- Ti3TaC2(0001) surface [R-3m]: ML-RPBE adsorption energy of C by RPBE 1.23 eV
- MgY2CoO6 [P-1]: ML-r2SCAN+U estimated band gap 1.64 eV
- L21 Co2ZnGe: ML-DFT (r2SCAN) (remark: without LO-TO splitting) highest zone-center phonon 265 cm-1
- VGe2 on Si(111), with segregated Hf: ML-r2SCAN with HSE06 band edges (remark: this method failed a lab check) electron barrier 0.41 eV
- Pnma CaZrO3(010) on Cmcm DyCl3(021): ML-r2SCAN+rVV10 with HSE06 band edges (remark: 4f levels left out) valence offset (film less substrate) 0.53 eV
- amorphous Hf81Mg13Sr6 oxynitride with 87% N: ML-DFT (r2SCAN) (remark: a learned potential made the glass) static dielectric constant 23.4
- GeSeO [P2_1/c]: ML-r2SCANh (remark: without LO-TO splitting) highest zone-center phonon 814 cm-1
- BaGa2F6 [C2/m]: ML-r2SCAN+U (remark: without LO-TO splitting) highest zone-center phonon 543 cm-1
- Ba3SnO5 [I4/mcm]: ML-DFT (r2SCAN) bulk modulus 67 GPa
- Ba3Zr2Al2GeS12 [P-6]: ML-hybrid DFT (HSE06) estimated band gap 2.26 eV
- amorphous SiO2–HfO2 dielectric stack incorporating a layer of Mo–Mg–O with cation fractions of 75% Mo and 25% Mg: ML-DFT (r2SCAN) (remark: a learned potential made the glass; this method failed a lab check; the HfO2 is largely crystalline) threshold shift -0.246 V
- RbNa2PuI6 [R3]: ML-hybrid DFT (HSE06) estimated band gap 3.13 eV
- non-crystalline Zr33.9Ca8O22.7N35.4: ML-DFT (r2SCAN) (remark: a learned potential made the glass) static dielectric constant 26.4
- Dy3Ni6Ga2 [Im-3m]: ML-DFT (r2SCAN) resistivity at 300 K 105 μΩ cm
- Mn3NiH [Cmcm]: ML-DFT (r2SCAN) estimated band gap 0.00 eV
- Na2AgTeF8 [Pmc2_1]: ML-DFT (r2SCAN) hole mass 10.3 m_e
- non-crystalline C-N-Zr (10 at.% N and 9 at.% Zr, balance C): ML-DFT (r2SCAN) (remark: a learned potential made the glass) density 4.57 g/cm³
- C6H8BrN [P-4m2]: ML-DFT (r2SCAN) electronic permittivity by r2SCAN 2.82
- Sc3Al3SiO11 [P-1]: ML-DFT (r2SCAN) hole mass 5.0 m_e
- AlCl3 [P2_1/c]: ML-r2SCAN+rVV10 hole mass 5.6 m_e
- Na2BeGeO4 [P2_1/c]: ML-DFT (r2SCAN) hole mass 6.9 m_e
- junction between In0.1875Ga0.8125As0.375Sb0.625 and InGaAs (In fraction 0.9375) (substrate: GaSb(001)): ML-HSE06+SOC (remark: this method failed a lab check) electron barrier from the first layer into the second -0.46 eV
- hexagonal NaO (10-10)/cubic Si (111): ML-r2SCAN+rVV10 with HSE06 band edges valence offset (film less substrate) -2.16 eV
- hexagonal SrAgP (10-10)/α-CdP2 (100): ML-r2SCAN+rVV10 with HSE06 band edges valence offset (film less substrate) 1.13 eV